# ML estimates for real and hypothetical materials

When the junction between NaTa$_{x}$Nb$_{1-x}$O$_{3}$ (x = 0.25) and SrZr$_{x}$Ti$_{1-x}$O$_{3}$ (x = 0.25) (substrate: SrTiO$_{3}$(001)) is calculated with an ML model of a dielectric-dependent hybrid+SOC (remark: this method failed a lab check), the E$_{c}$(second layer) - E$_{c}$(first layer) is 0.3 eV.